Estimated by a model fitted to DFT

Task: estimate the ML-estimated DFT-HSE06 result for W incorporated on the Hf sublattice adjacent to Ti incorporated on the Hf sublattice in hafnia (HfO2) in Pca21.
Answer: association energy for Fermi level at the host's own trapped hole's level (> 0 is attractive) -0.02 eV